Values estimated by a neural network for known or invented materials (not first-principles results).

Q: What does ML-DFT (r2SCAN) give for amorphous Si41Ni31B23Al5 oxide (remark: a learned potential made the glass)?
A: The static dielectric constant is 5.4.

Q: What does ML-DFT (r2SCAN) give for Al2P8Se3S3 [Pnma]?
A: The mean electron effective mass is 1.4 m_e.

Task: estimate the ML-r2SCAN+rVV10 result for monoclinic SmPtGeBr7 [C2/m].
Answer: formation energy -1.1 eV/atom

Task: estimate the ML-DFT (r2SCAN) result for a neutral O vacancy in La2MnAgAs2O2 [P-4m2] (O-rich).
Answer: formation energy 5.2 eV